# Values estimated by a neural network for possibly hypothetical materials (not simulated directly)

With ML-r2SCAN, we obtain for TiIr on InAlAs2(001) an interface energy of 0.78 J/m². With ML-r2SCAN, we obtain for a NiSb/CdS(10-10) Schottky contact an interface energy of 0.86 J/m². Calculations on a VB2/GaN(000-1) Schottky contact with ML-r2SCAN yield an interface energy of 1.79 J/m². Calculations on a PtSi/GaN(000-1) Schottky contact with ML-r2SCAN yield an interface energy of 1.09 J/m². With ML-r2SCAN, we obtain for a Cr/Ge(111) Schottky contact an interface energy of 1.29 J/m². Calculations on Sm on 4H-SiC(0001) with ML-r2SCAN yield an interface energy of 0.89 J/m². With ML-r2SCAN, we obtain for a ZrNi3/SiGe(110) Schottky contact an interface energy of 0.40 J/m². Calculations on a ScNiGa2/InGaP2(110) Schottky contact with ML-r2SCAN yield an interface energy of 0.37 J/m². Calculations on a MgAg/InGaP2(001) Schottky contact with ML-r2SCAN yield an interface energy of 0.29 J/m². Calculations on a Zr2Si/InAlP2(110) Schottky contact with ML-r2SCAN yield an interface energy of 0.25 J/m². With ML-r2SCAN, we obtain for a ScRh3/β-Ga2O3(100) Schottky contact an interface energy of -1.08 J/m². Calculations on a ScRu/InP(001) Schottky contact with ML-r2SCAN yield an interface energy of -0.88 J/m². Calculations on an Y/InAlAs2(110) Schottky contact with ML-r2SCAN yield an interface energy of -3.09 J/m². Calculations on a Ba/Ga2AsSb(001) Schottky contact with ML-r2SCAN yield an interface energy of -2.48 J/m². With ML-r2SCAN, we obtain for a Pd3P/GaN(000-1) Schottky contact an interface energy of 1.42 J/m². With ML-r2SCAN, we obtain for Ru2B3 on α-Ga2O3(0001) an interface energy of 0.40 J/m². With ML-r2SCAN, we obtain for a ScH2/InAlP2(110) Schottky contact an interface energy of 0.14 J/m². Calculations on a VGe2/GaN(10-10) Schottky contact with ML-r2SCAN yield an interface energy of 1.64 J/m². Calculations on an YCu5/diamond(111) Schottky contact with ML-r2SCAN yield an interface energy of 2.95 J/m². With ML-r2SCAN, we obtain for a LaIr2/Ga2AsSb(001) Schottky contact an interface energy of 0.12 J/m². Calculations on CoGa3 on Ge(110) with ML-r2SCAN yield an interface energy of 0.83 J/m². Calculations on a ScPt/ZnO(000-1) Schottky contact with ML-r2SCAN yield an interface energy of -3.42 J/m². Calculations on an IrGe/H-terminated diamond(111) Schottky contact with ML-r2SCAN yield an interface energy of 0.34 J/m². With ML-r2SCAN, we obtain for an AuSb2/SiGe(110) Schottky contact an interface energy of 0.69 J/m². With ML-r2SCAN, we obtain for a Rh2Sn/α-Ga2O3(0001) Schottky contact an interface energy of 1.44 J/m². With ML-r2SCAN, we obtain for NbNi3 on 6H-SiC(0001) an interface energy of 1.54 J/m². Calculations on a HfB2/AlSb(110) Schottky contact with ML-r2SCAN yield an interface energy of 2.05 J/m². With ML-r2SCAN, we obtain for a PdSn3/AlGaAs2(001) Schottky contact an interface energy of 0.67 J/m². Calculations on Mo3Si on AlGaN2(0001) with ML-r2SCAN yield an interface energy of 1.84 J/m². Calculations on a NiSi/H-terminated diamond(001) Schottky contact with ML-r2SCAN yield an interface energy of 2.01 J/m². With ML-r2SCAN, we obtain for a PdSb2/ZnTe(001) Schottky contact an interface energy of 0.87 J/m². Calculations on a Ta2AlC/4H-SiC(000-1) Schottky contact with ML-r2SCAN yield an interface energy of 0.55 J/m².